Task: estimate the ML-r2SCAN with HSE06 band edges result for Ho on Ca's site in CaGe2O5 in P-1 (remark: further charges may be stable; 4f levels left out).
Answer: (+/0) donor level above the valence band 4.54 eV

Task: estimate the ML-r2SCAN result for the (110) surface of Y12Co6Pb in Im-3.
Answer: work function φ 3.34 eV

Q: What does ML-r2SCAN+rVV10 give for glassy 62.1HfO2-21.4Sc2O3-16.6La2O3 (mol%) (remark: a learned potential made the glass)?
A: The ΔEf is -3.77 eV/atom.

Q: What does ML-r2SCAN with HSE06 band edges give for an arsenic self-interstitial (As_{i}) in As1 Be1 K1 in Pnma (remark: further charges may be stable)?
A: The (0/-) acceptor level above the valence band is 0.91 eV.